# ML estimates for real and hypothetical materials

KCuO [I4/mmm, No. 139] by ML-r2SCAN -> static relative permittivity 6.04
CuMn2(FeO4)2 [P2_1/c, No. 14] by ML-r2SCAN+U -> shear modulus 76 GPa
hafnium [P6_3/mmc, No. 194], dilute P solute by ML-r2SCAN -> dissolution energy from the elemental solute -0.81 eV
MgAs2B12 [Pbam, No. 55] by ML-HSE06 -> estimated bandgap energy 2.71 eV